Estimated by a model fitted to DFT

ML-predicted r2SCAN+rVV10 run on P-43m Cu3TaTe4(110) on P4mm BaTiO3(110) finished: work of separation = 0.72 J/m²
ML-predicted r2SCAN+rVV10 run on R-3m B6O(0001) on Pnma LaGaO3(110) finished: work of separation = 3.31 J/m²
ML-predicted r2SCAN+rVV10 run on Pm-3m Ba3SnO(100) on R-3m CaCN2(01-12) (remark: this method failed a lab check: work of separation) finished: work of separation = 0.9 J/m²
ML-predicted r2SCAN+rVV10 run on cubic RuAl (111) covered by hexagonal close-packed Lu (10-11) finished: work of separation = 4.74 J/m²
ML-predicted r2SCAN+rVV10 run on I4/mmm Pa(110) on Pm-3m YZn(111) finished: work of separation = 2.73 J/m²
ML-predicted r2SCAN+rVV10 run on P-4m2 InGaAs2(112) [zincblende (110)] on R-3m LiCoO2(10-14) finished: work of separation = 0.93 J/m²
ML-predicted r2SCAN+rVV10 run on cubic V3Sb (111) covered by hexagonal AlB2 (0001) finished: work of separation = 4.14 J/m²
ML-predicted r2SCAN+rVV10 run on C2/c Pd5B2(100) on P63/mmc PtSn(10-10) finished: work of separation = 2.48 J/m²